A fitted model's guesses for real and hypothetical materials (not calculations).

With ML-r²SCAN, we obtain for amorphous SiO2/HfO2 with an oxide layer of 75% Ge and 25% Nd (remark: a learned potential made the glass; this method failed a lab check; the HfO2 is largely crystalline) a V_t shift of -0.201 V.
Calculations on an amorphous SiO2–HfO2 dielectric stack incorporating an interlayer of silver oxide with ML-r²SCAN (remark: a learned potential made the glass; this method failed a lab check; the HfO2 is largely crystalline) yield a V_t shift of -0.945 V.
With ML-r²SCAN, we obtain for a stack with a mixed oxide of neodymium (75%) and gallium (25%) between amorphous SiO2 and amorphous HfO2 (remark: a learned potential made the glass; this method failed a lab check; the HfO2 is largely crystalline) a V_t shift of -0.461 V.
Calculations on a stack with a mixed oxide of lutetium (75%) and technetium (25%) between amorphous SiO2 and amorphous HfO2 with ML-r²SCAN (remark: a learned potential made the glass; this method failed a lab check; the HfO2 is largely crystalline) yield a V_t shift of -0.218 V.
With ML-r²SCAN, we obtain for an amorphous SiO2–HfO2 dielectric stack incorporating an interlayer of phosphorus oxide (remark: a learned potential made the glass; this method failed a lab check; the HfO2 is largely crystalline) a V_t shift of -0.478 V.
With ML-r²SCAN, we obtain for amorphous SiO2/HfO2 with an oxide layer of 75% B and 25% Al (remark: a learned potential made the glass; this method failed a lab check; the HfO2 is largely crystalline) a V_t shift of -0.107 V.
Calculations on amorphous SiO2/HfO2 with an oxide layer of 75% P and 25% Sr with ML-r²SCAN (remark: a learned potential made the glass; this method failed a lab check; the HfO2 is largely crystalline) yield a V_t shift of -0.615 V.
Calculations on TlO_x-inserted amorphous SiO2/HfO2 at a cation dose of 3.6×10¹⁴ cm⁻² with ML-r²SCAN (remark: a learned potential made the glass; this method failed a lab check; the HfO2 is largely crystalline) yield a V_t shift of -1.157 V.
Calculations on amorphous SiO2/HfO2 with an oxide layer of 75% Cs and 25% Dy with ML-r²SCAN (remark: a learned potential made the glass; this method failed a lab check; the HfO2 is largely crystalline) yield a V_t shift of -1.769 V.
Calculations on GdO_x-inserted amorphous SiO2/HfO2 at a cation dose of 3.6×10¹⁴ cm⁻² with ML-r²SCAN (remark: a learned potential made the glass; this method failed a lab check; the HfO2 is largely crystalline) yield a V_t shift of -0.446 V.
Calculations on an amorphous SiO2–HfO2 dielectric stack incorporating an interlayer of scandium oxide with ML-r²SCAN (remark: a learned potential made the glass; this method failed a lab check; the HfO2 is largely crystalline) yield a V_t shift of -0.118 V.
With ML-r²SCAN, we obtain for amorphous SiO2/HfO2 with an oxide layer of 50% Ho and 50% W (remark: a learned potential made the glass; this method failed a lab check; the HfO2 is largely crystalline) a V_t shift of -0.187 V.
With ML-r²SCAN, we obtain for a stack with a mixed oxide of lanthanum (75%) and cerium (25%) between amorphous SiO2 and amorphous HfO2 (remark: a learned potential made the glass; this method failed a lab check; the HfO2 is largely crystalline) a V_t shift of -0.578 V.
Calculations on a stack with a mixed oxide of germanium (75%) and molybdenum (25%) between amorphous SiO2 and amorphous HfO2 with ML-r²SCAN (remark: a learned potential made the glass; this method failed a lab check; the HfO2 is largely crystalline) yield a V_t shift of -0.145 V.
Calculations on a stack with a mixed oxide of magnesium (50%) and titanium (50%) between amorphous SiO2 and amorphous HfO2 with ML-r²SCAN (remark: a learned potential made the glass; this method failed a lab check; the HfO2 is largely crystalline) yield a V_t shift of -0.180 V.
With ML-r²SCAN, we obtain for a stack with a mixed oxide of yttrium (75%) and magnesium (25%) between amorphous SiO2 and amorphous HfO2 (remark: a learned potential made the glass; this method failed a lab check; the HfO2 is largely crystalline) a V_t shift of -0.390 V.